Machine-learning estimates, not calculations

zinc-blende GaAs, Cu_Ga-Y_Ga pair by ML-HSE06 -> reaction energy gain for Cu_Ga(-2) + Y_Ga(0) → Cu_Ga–Y_Ga(-2) 0.08 eV